ML-r2SCAN+rVV10 gives tripotassium nitride [#194] a hole mass (in the ab plane) of 5.9 m_e.